Estimates, from a fitted model

Columns: ML-estimated static dielectric constant; ML-estimated point of fusion [K]; ML-estimated enthalpy of formation [eV/atom]
tetragonal Zr₀.₉₁Ti₀.₀₉PbO₃ (space group P4mm, #99) is 120, 1600, -2.7
KCeGaO₄ is 13, 1600, -2.8
CaZrNb2O8 is 26, 1900, -3.3
Ba₀.₇₃Ca₀.₂₇ZrO₃ is 50, 2600, -3.7
orthorhombic Ca₀.₂Sr₀.₈MnO₃ (space group Pnma, #62) is 42, 1800, -2.6
K2Li2Y4Ta2O13 is 19, 2000, -3.3
monoclinic Sr₄LaB₃O₁₀ (space group Cm, #8) is 11, 1800, -3.2
Hf₀.₆Ti₀.₄PbO₃ is 280, 1600, -2.6
Zn(HMoO₄)₂ is 7.4, 880, -1.7
Ba₂Sr₄Tl₂Si₄O₁₇ is 14, 1800, -2.9
tetragonal CaCeGaO₄ (space group I4/mmm, #139) is 19, 2000, -3.2
Ba₂CdSi₂O₇ is 10, 1700, -3.0
Zn0.982Cr2.006Al0.004O3.68Se0.32 is 10, 2200, -2.2
Sm₃CoPO₈ is 15, 1900, -3.2
SrSn0.3Ti0.7O3 is 80, 2100, -3.2
EuSi₂S₂N₂ is 10, 1700, -1.5
SrBr₂O₄ is 8, 760, -1.0
K₃V₃Fe₂O₁₂ is 10, 1200, -2.3
Mn0.3PbS3Zr0.7 is 45, 1300, -1.1
Sr₅TaN₅ is 16, 1700, -1.1
Be₂Cd₃Sn₅As₆P₄ is 14, 1000, -0.19
La3LuWO9 is 22, 2200, -3.4
cubic Ba₁.₉₅Sr₀.₀₅La₀.₀₃₆VInO₆.₀₅₄ (space group Fm3̄m, #225) is 21, 1900, -2.8
Na₁.₁Ag₀.₉MoO₄ is 7.9, 970, -1.7
tetragonal CaNdFeO₄ (space group I4/mmm, #139) is 24, 1900, -2.9
Na₃InB₂O₆ is 9, 1500, -2.3
HoInO3 is 12, 2400, -2.9
CrNb3O9 is 26, 1900, -2.8
BaPb(GeO3)3 (space group P-6c2) is 10, 1600, -2.0
CsBaSiNiF₉ is 6.1, 1100, -3.3
BaB₄P₂O₁₂ is 6.1, 1100, -2.8
Na₂CuGe₄O₁₀ is 7.8, 1300, -1.9